tetragonal KBa3Ir2Nb2O12 in P42/n, #86, neutral missing O atom, in the oxygen-rich limit
functional: ML-PBEsol
ΔEf: 4.02 eV

tetragonal SrPtAl in P4/nmm, #129, neutral missing Al atom, in the aluminum-rich limit
functional: ML-r2SCAN
ΔEf: 1.66 eV

monoclinic Cu4ZnO3 in C2, #5, neutral missing O atom, in the oxygen-rich limit
functional: ML-r2SCAN
ΔEf: 2.70 eV

Cu5Al4 in I4/mmm, neutral Al vacancy, Al-rich
functional: ML-r2SCAN
ΔEf: 0.47 eV

orthorhombic RbAgTa2Te2O12 in Imm2, #44, neutral missing O atom, in the oxygen-rich limit
functional: ML-HSE06
ΔEf: 2.17 eV

SrPd2Bi in Pmmn, neutral Bi vacancy, Bi-rich
functional: ML-r2SCAN+rVV10
ΔEf: 2.50 eV

Cs5Ho5Cd5Te6Se9 in P-1, neutral Se vacancy, Se-rich
functional: ML-r2SCAN+rVV10
ΔEf: 3.38 eV

rhombohedral Tl3La2HgSe4 in R-3m, #166, neutral missing Se atom, in the selenium-rich limit
functional: ML-r2SCAN
ΔEf: 3.38 eV